Estimated by a model fitted to DFT

The Li_Al-N_i pair in wurtzite AlN was studied in ML-estimated HSE06, where its pair binding energy at total charge -1 equals 2.4 eV. Cl on the As sublattice as a nearest neighbour of a single S atom replacing As in zinc-blende AlAs was studied in surrogate HSE06, where its binding energy, neutral complex from neutral partners equals 0.41 eV. Within estimated HSE06, O at a site normally held by Al adjacent to Li substituting for Al in α-Al2O3 is found to have an energy lowering upon pairing, Li_Al(0) + O_Al(+1) → Li_Al–O_Al(+1) of 2.38 eV. A nearest-neighbor pair of indium in place of one hafnium atom and gallium at a hafnium site in HfZrO4 [Pc] (an ordered alloy) was studied in estimated HSE06, where its pair binding energy at total charge 0 equals 0.84 eV. Interstitial O with Fe on the Zn sublattice as its nearest neighbour in wurtzite ZnO was studied in ML-estimated HSE06, where its binding energy, neutral complex from neutral partners equals 0.4 eV. Si at an In site beside Be replacing a Ga atom in crystalline InGaZnO4, with Ga and Zn ordered in rows was studied in estimated HSE06, where its binding energy evaluated at the conduction band's bottom equals 0.4 eV. Within ML-predicted HSE06, a single C atom replacing W paired with Se at a site normally held by S at nearest-neighbour distance in 2H-WS2 [P63/mmc] is found to have an association energy for C_W(-2) + Se_S(0) → C_W–Se_S(-2) of 0.11 eV. Within surrogate HSE06, Ta substituting for Sc paired with a Co atom at an interstitial site in bixbyite Sc2O3 is found to have a Fermi-level-dependent binding energy at the conduction band's bottom of 0.67 eV. A complex of iodine substituting for oxygen and a Be_i interstitial in polar orthorhombic HfO2 was studied in ML-estimated HSE06, where its binding energy (attraction positive) for I_O(+1) + Be_i(0) → I_O–Be_i(+1) equals 0.49 eV. Within ML-HSE06, a single Cl atom replacing O adjacent to Re occupying one Ga site in beta-Ga2O3 [C2/m] is found to have a binding energy for Cl_O(+1) + Re_Ga(0) → Cl_O–Re_Ga(+1) of 0.04 eV. Within estimated HSE06, a single N interstitial in the first coordination shell of Si at a site normally held by Al in rhombohedral LaAlO3 is found to have a binding energy (positive if they attract) (Si_Al(+1) + N_i(+3) → Si_Al–N_i(+4)) of -0.04 eV. The Sb_B-Se_As complex in cubic BAs [F-43m] was studied in ML-predicted HSE06, where its reaction energy gain for Sb_B(+2) + Se_As(+1) → Sb_B–Se_As(+3) equals -1.12 eV. Ge at a site normally held by Ti paired with La on the Ti sublattice at nearest-neighbour distance in tetragonal SrTiO3 [I4/mcm] was studied in estimated HSE06, where its binding energy (attraction positive) for Ge_Ti(0) + La_Ti(+1) → Ge_Ti–La_Ti(+1) equals 0.16 eV. Within estimated HSE06, the Mg_Si-H_i pair in sinoite (Si2N2O) is found to have an association energy for Mg_Si(-1) + H_i(+1) → Mg_Si–H_i(0) of 1.85 eV. A boron atom occupying a magnesium lattice site adjacent to a vanadium interstitial defect in cubic MgO [Fm-3m] was studied in estimated hybrid DFT (HSE06), where its association energy (energy cost of separating the pair) for B_Mg (q = +1) + vanadium_i (q = +3) → (B_Mg-vanadium_i) (q = +4) equals 0.44 eV. Within estimated HSE06, a Sn_Mo substitution beside lutetium on the molybdenum site in bulk 2H-MoS2 is found to have an energy lowering upon pairing, Lu_Mo(-1) + Sn_Mo(0) → Lu_Mo–Sn_Mo(-1) of 0.08 eV. The N_Ge substitutional defect adjacent to the F_Ge substitutional defect in diamond-cubic Ge [Fd-3m] was studied in ML-HSE06, where its binding energy (Fermi level at mid-gap) equals 2.64 eV. The Cu_Ga-F_As pair in cubic GaAs was studied in ML-predicted HSE06, where its binding energy evaluated at mid-gap equals 1.94 eV. The Mg_Si-Sr_Si complex in quartz (SiO2) [P3221] was studied in ML-predicted HSE06, where its binding energy (positive if they attract) (Mg_Si(-1) + Sr_Si(-1) → Mg_Si–Sr_Si(-2)) equals 1.74 eV. The Be_i defect with one B atom in place of a host Zr atom as its nearest neighbour in monoclinic ZrO2 was studied in ML-predicted HSE06, where its binding energy of the -1 complex equals 2.06 eV. Within ML-HSE06, one Si atom in place of a host Be atom and the F-on-O substitution on neighbouring sites in wurtzite BeO [P63mc] is found to have an association energy for F_O(-1) + Si_Be(0) → F_O–Si_Be(-1) of 3.03 eV. Within ML-HSE06, substitutional Sn on the C sublattice next to a Cr interstitial in zinc-blende SiC is found to have an energy released by the reaction Sn_C(+1) + Cr_i(+2) → Sn_C–Cr_i(+3) of 0.32 eV. Within ML-estimated HSE06, a complex of an In_Si substitution and Ti in place of one Si atom in β-Si3N4 is found to have a defect-pair binding energy for In_Si(-1) + Ti_Si(0) → In_Si–Ti_Si(-1) of 0.03 eV. A complex of the Ag_Si substitutional defect and O occupying one Si site at nearest-neighbour separation in diamond cubic Si [Fd-3m] was studied in surrogate HSE06, where its binding energy (positive if they attract) (Ag_Si(0) + O_Si(+1) → Ag_Si–O_Si(+1)) equals 2.25 eV. A nearest-neighbor pair of Zn substituting for Zr and Mo replacing a Zr atom in ZrSiO4 [I41/amd] was studied in estimated HSE06, where its pair binding energy at total charge -3 equals -0.46 eV. Within ML-predicted HSE06, the nearest-neighbour pair of the K_Cu substitutional defect and one Cr atom in an interstitial position in cuprite (Cu2O) is found to have a binding energy (positive if they attract) (K_Cu(0) + Cr_i(+2) → K_Cu–Cr_i(+2)) of 0.18 eV. A Mn interstitial beside substitutional Li on the W sublattice in bulk 2H-WSe2 was studied in ML-HSE06, where its energy lowering upon pairing, Li_W(-2) + Mn_i(+2) → Li_W–Mn_i(0) equals 3.33 eV. Within surrogate HSE06, the Ti_Ga substitutional defect adjacent to Ti occupying one Ga site in zinc-blende GaSb is found to have a binding energy (positive if they attract) (Fermi level at mid-gap) of -0.19 eV. Within ML-estimated HSE06, the nearest-neighbour pair of one I atom in place of a host Si atom and the H_i defect in SiGe, ordered as zinc blende (the real alloy is random) is found to have a binding energy (Fermi level at mid-gap) of 0.91 eV. Nb on Hf's site next to Re on Si's site in zircon-type HfSiO4 was studied in surrogate HSE06, where its binding energy with pair and constituents neutral equals 0.76 eV. The Nb_Ce-W_Ce pair in fluorite CeO2 was studied in ML-estimated HSE06, where its binding energy (positive if they attract) (between neutral defects) equals 0.33 eV. The Hf_Sn-Cl_i complex in rutile SnO2 [P42/mnm] was studied in ML-predicted HSE06, where its binding energy (Fermi level at mid-gap) equals 0.41 eV.